Compound & Space group & System & Functional & Remark & Result \\
\hline
Ba1 C8 Si6 & Imm2, No. 44 & - & ML-DFT-r2SCAN & - & average electron effective mass 0.7 m₀ \\
Cu & Fm3̄m, No. 225 & dilute Sr dopant & ML-DFT-r2SCAN & - & solution enthalpy referenced to the pure solute element 3.0 eV \\
β-AlGaO₃/β-Ga₀.₅Al₁.₅O₃ heterostructure, (001) orientation, at the in-plane lattice constant of β-Al₁.₅In₀.₂₅Ga₀.₂₅O₃ & - & - & an ML model of a dielectric-dependent hybrid + spin-orbit coupling & this method failed a lab check & VBO (first layer − the second layer) 0.2 eV \\
Li2BeSe2 & Ibam & - & ML-r2SCAN+rVV10 & without LO-TO splitting & maximum zone-center phonon frequency (no LO-TO splitting) 543 cm⁻¹ \\
Ba1 P3 Pt2 & P2₁/c, No. 14 & substitutional germanium on the phosphorus site, in the growth limit that most favours this defect & ML-r2SCAN with HSE06 band edges & further charges may be stable & defect formation enthalpy with the Fermi energy at midgap 0.5 eV \\
β1-Ni₃Si(210) slab & - & - & an ML model of the study of adsorption in HSE06+D4 (starting from r2SCAN's structures) & - & ΔE_Cl* (HSE06+D4) -1.7 eV \\
Hf3SiO8 & I-42m & Nb on Hf's site & ML-DFT-HSE06 & further charges may be stable & (0/+1) thermodynamic transition level above the valence band edge 3.8 eV \\
C3 U2 Zr2(201) slab & C2/m, No. 12 & - & ML-DFT-r2SCAN & - & workfunction 2.9 eV \\
Na6 S3 Sb2 Se3(010) slab & Pca2₁, No. 29 & - & ML-r2SCAN+rVV10 & - & γ_surf 0.4 J/m^2 \\
Al4 Co6 Rh1 & P6̄m2, No. 187 & - & ML-DFT-r2SCAN & - & shear modulus of elasticity 78 GPa \\
Fm-3m Ir(110) on I41/amd YVO4(100) & - & - & ML-r2SCAN+rVV10 & this method failed a lab check & W_sep 1.4 J/m^2 \\
C₁₃H₆Br₂ClN₂O₃Re & P1̄, No. 2 & - & ML-r2SCAN+rVV10 & - & predicted band-gap energy 1.9 eV \\
Fe4 Y1 & Imma, No. 74 & - & ML-DFT-r2SCAN & - & resistivity ρ at 300 K 29 uOhm cm \\
Mg3Zn3WSO12 & P21/c & - & ML-DFT-r2SCAN & - & heat of formation -2.1 eV per atom \\
BiTeO4 & C2 & Cl on O's site & ML-DFT-HSE06 & further charges may be stable & (0/+1) thermodynamic transition level above the valence band edge 2.6 eV \\
crystalline AuV on an amorphous ZrO₂ substrate, interfacial oxygen 7 nm⁻² & - & - & ML-DFT-r2SCAN & a learned potential made the glass; this method failed a lab check & effective gate work function φ_m,eff 4.6 eV \\